Surrogate-model predictions

{"formula": "wurtzite ZnO", "case": "Te occupying one O site and the Li_Zn substitutional defect side by side", "xc": "ML-predicted HSE06", "binding energy for Li_Zn(-1) + Te_O(0) → Li_Zn–Te_O(-1) [eV]": 0.35}
{"formula": "crystalline InGaZnO4, with Ga and Zn ordered in rows", "case": "Hf_In-Zr_In pair", "xc": "ML-estimated HSE06", "binding energy (positive if they attract) (Fermi level at the valence band's top) [eV]": -0.06}